Surrogate-model predictions

Calculations on the Nb_Si substitutional defect and a single N atom replacing O on neighbouring sites in α-quartz SiO2 with ML-HSE06 (remark: shallow levels aren't counted) yield a ε(-1/-2) above the valence band maximum of 7.22 eV.
Calculations on an extra Co atom between lattice sites next to S occupying one N site in wurtzite AlN (P63mc) with estimated HSE06 (remark: shallow levels aren't counted) yield a position of the +1/0 level above the VBM of 4.39 eV.
Calculations on the Fe_i defect paired with Si substituting for As at nearest-neighbour distance in zinc-blende GaAs (F-43m) with estimated HSE06 (remark: shallow levels aren't counted) yield a E(0/-1) − E_VBM of 1.14 eV.
Calculations on one Cu atom in an interstitial position and a single H interstitial side by side in monoclinic HfO2 with ML-HSE06 (remark: shallow levels aren't counted) yield a ε(0/-2) referenced to the valence band edge of 5.2 eV.
With ML-estimated HSE06, we obtain for the Ta_In-In_i complex in bixbyite In2O3 (remark: shallow levels aren't counted) a +2/+1 thermodynamic level (from VBM) of 2.38 eV.
Calculations on Ba occupying one Al site in the first coordination shell of one Be atom in an interstitial position in alpha-Al2O3 (R-3c) with ML-estimated HSE06 (remark: shallow levels aren't counted) yield a +2/+1 thermodynamic level (from VBM) of 0.72 eV.
Calculations on a Mn atom occupying a Ga site next to a Ni atom at an interstitial site in α-GaN with surrogate HSE06 (remark: shallow levels aren't counted) yield a position of the +2/+1 level above the VBM of 0.52 eV.
With ML-predicted HSE06, we obtain for a nickel atom at an interstitial site beside a magnesium atom occupying a silicon site in 4H-SiC (remark: shallow levels aren't counted) a thermodynamic -1/-2 level above the valence band of 2.17 eV.
Calculations on Ba substituting for Zr next to Hf substituting for Zr in monoclinic ZrO2 with ML-estimated HSE06 (remark: shallow levels aren't counted) yield a location of ε(0/-2) above the valence band edge of 1.59 eV.